Estimated by a model fitted to DFT

## P6/mmm BaAg5(10-10) on R-3m RbLuS2(10-14)
ML-estimated r2SCAN+rVV10 results
remark: this method failed a lab check: work of separation
interface separation energy: 0.62 J m-2